glassy P-Ti-Bi-Hf-O (cation ratio P:Ti:Bi:Hf = 55:19:17:9) was studied in ML-r2SCAN with HSE06's shift (remark: a learned potential made the glass; this method failed a lab check), where its estimated Tauc-plot optical bandgap equals 4.14 eV.